| crystal | method | remark | electron barrier [eV] |
|---|---|---|---|
| BaZrO$_{3}$ (100) contacted by Ta$_{4}$AlC$_{3}$ (0001) | ML-r2SCAN+rVV10 with HSE06 band edges | this method failed a lab check | 0.8 |
| Pm-3m FeCo(110) on P-3m1 MgI2(0001) | ML-r2SCAN+rVV10 with HSE06 band edges | this method failed a lab check | 1.2 |
| Ba$_{2}$ZnO$_{3}$ (010) contacted by V$_{2}$AlC (0001), lattice match 2 | ML-r2SCAN+rVV10 with HSE06 band edges | this method failed a lab check | 3.1 |
| Ag$_{2}$ZnSiS$_{4}$ (010) contacted by LaPd$_{3}$ (110) | ML-r2SCAN+rVV10 with HSE06 band edges | this method failed a lab check | 1.3 |
| Fm-3m ScSb(100) on I4/mmm La2O2Te(102) | ML-r2SCAN+rVV10 with HSE06 band edges | this method failed a lab check | 1.7 |
| Fd-3m YNi2(111) on R-3 CrCl3(0001) | ML-r2SCAN+rVV10 with HSE06 band edges | this method failed a lab check | 0.9 |
| Fm-3m TiN(100) on R-3m CuAlO2(01-12) | ML-r2SCAN+rVV10 with HSE06 band edges | this method failed a lab check | 0.9 |
| Fd-3m LaPt2(111) on R-3m GaGeTe(0001) | ML-r2SCAN+rVV10 with HSE06 band edges | this method failed a lab check | 0.5 |
| CaAgP (0001) contacted by CrB$_{4}$ (100) | ML-r2SCAN+rVV10 with HSE06 band edges | this method failed a lab check | 0.1 |
| La$_{2}$Hf$_{2}$O$_{7}$ (110) contacted by Au (100) | ML-r2SCAN+rVV10 with HSE06 band edges | this method failed a lab check | 3.1 |
| Pnnm PtGe2(010) on P63/mmc K3As(10-10), fit 2 | ML-r2SCAN+rVV10 with HSE06 band edges | this method failed a lab check | 0.1 |
| Sb$_{2}$TeSe$_{2}$ (0001) contacted by W$_{5}$Si$_{3}$ (110) | ML-r2SCAN+rVV10 with HSE06 band edges | this method failed a lab check | -0.1 |